Estimates, from a fitted model

# ML-estimated thermal conductivity k [W/(m K)]; ML-estimated volume per atom [Å³]; ML-estimated Debye temperature [kelvins]; ML-estimated heat of formation [eV/atom]
Mg2NaSi2 is 12 21 427 -0.15
Ca3.97Mg0.03Nb4Ge is 7.0 25 282 -0.15
PbBi6S10 is 0.72 25 194 -0.34
BiAlMnO4 is 2.2 13.0 387 -2.26
Sn3Ni3Fe2SrAs8 is 3.8 18.7 291 -0.34
La5O9 is 4.5 15.8 381 -3.53
BeAl1.99Cr0.01O4 is 31 8.1 1050 -3.43
Cs1.94Rb0.06SeCl6 is 0.58 30 147 -1.33
Ag2CsPS4 is 0.39 25 200 -0.62
Ni0.08SbRhO3.92 is 12 11.1 496 -1.37
Cu3AsSe3 is 0.70 20 175 -0.19
Sr0.92Ge0.08Se is 2.6 30 255 -2.15
Ce(NiMg)2 (I4/mmm) is 19 19.6 255 -0.24
TmSbTe is 12 27 229 -1.17
Bi0.98Sb0.02 is 9 35 120 0.00
NaFe0.53Cu0.47As is 2.7 19.4 251 -0.38
Ni3Mg2B is 43 12.1 461 -0.32
AgBiO2 is 1.8 17.5 192 -0.85
Bi2Na3I6Cl3 is 0.32 36 133 -1.01
AuMn2Se2 is 1.4 22 175 -0.56
Cu0.3Au0.7Cl is 0.52 23 104 -0.35
Zn1.6Be0.4Fe is 20 12.7 375 -0.11
Fe6Nd3SeS12 is 2.1 21 280 -1.19
Rb3K10Bi3Se11 is 0.53 35 151 -1.10
CoCu2Ru is 27 12.2 356 0.13
Tb1.88Ca3.12Ge4 is 6.8 25 303 -0.81
GdAl3O6 is 5.0 10.6 643 -3.58
Gd0.05Tl9Bi0.95Te6 is 0.46 32 117 -0.30
Ba6Sb6Te17 is 0.59 36 163 -0.89
SrAl2GeSe6 is 0.73 26 232 -1.12
Y3DyO6 is 7.2 14.9 449 -3.93
Sr1.75La0.25RhO4 is 1.6 14.0 386 -2.36